Lab notebook, p. 12: Cu<sub>0.65</sub>Co<sub>2.35</sub>O<sub>4</sub> (copper cobalt oxide), ML-estimated E_g = 1.2 electron volts